Zr$_{4}$BN$_{3}$ (111) surface in No. 221
functional: ML-DFT (r2SCAN)
surface energy: 2.40 J/m²

Sr$_{3}$PbS$_{2}$O$_{2}$ in No. 55, Pb$_{S}$ center
functional: ML-DD-RSH-CAM
remark: further charges may be stable
transition level above valence band (+1/0): 1.63 eV

TiRuSbO$_{6}$ in No. 102
functional: ML-DFT (r2SCAN)
mean electron mass: 4.9 electron masses

Mn$_{4}$GaSnGe in No. 8
functional: ML-DFT (r2SCAN)
estimated band gap: 0.00 eV

β-Al1.25In0.25Ga0.5O3/β-Al0.25Ga1.75O3 on β-Al1.25Ga0.75O3(010)
functional: an ML model of a dielectric-dependent hybrid+SOC
remark: this method failed a lab check
hole barrier from the first layer into the second: -0.15 eV

Sr$_{4}$PdTl$_{3}$ in No. 123, one palladium and one thallium atom with their lattice sites swapped, charge: 0
functional: ML-DFT (r2SCAN)
energy to exchange two nearby atoms: 0.45 eV

LaInO3/PbZr0.75Sn0.25O3 on PbSnO3(001)
functional: an ML model of a dielectric-dependent hybrid+SOC
remark: this method failed a lab check
electron barrier from the first layer into the second: -0.90 eV

TaB$_{2}$ (tantalum diboride) in No. 191
functional: ML-r2SCAN, quasi-harmonic to first order
mean linear thermal expansion at 300 K by r2SCAN: 7.1 10⁻⁶/K

ZrNi$_{3}$ in contact with AlN(10$\bar{1}$0)
functional: ML-r2SCAN with HSE06 band edges
remark: this method failed a lab check
electron barrier: 2.84 eV

Ag$_{2}$BiAlSe$_{4}$ in No. 31, V$_{Se}^{0}$ center, under selenium-rich conditions
functional: ML-r2SCAN+rVV10
defect formation energy: 1.83 eV

KLi$_{4}$Se$_{3}$ in No. 123, V$_{K}^{0}$ center, under potassium-rich conditions
functional: ML-DFT (r2SCAN)
defect formation energy: 3.55 eV

Hf(0001)/monoclinic BiVO$_{4}$(110)
functional: ML-r2SCAN+rVV10 with HSE06 band edges
remark: this method failed a lab check
electron barrier: 0.22 eV

AgGaSiTe$_{4}$ in No. 82, Nb$_{Ga}$ center
functional: ML-hybrid DFT (HSE06)
remark: further charges may be stable
transition level above valence band (0/-1): 1.33 eV

Zn23N16 in P1, (100) surface
functional: ML-DFT (r2SCAN)
surface energy: 1.02 J/m²

CuPtRhAl in No. 186
functional: ML-DFT (r2SCAN)
bulk modulus: 205 GPa

Y$_{4}$V$_{2}$NiO$_{5}$ in No. 44
functional: ML-DFT (r2SCAN)
bulk modulus: 138 GPa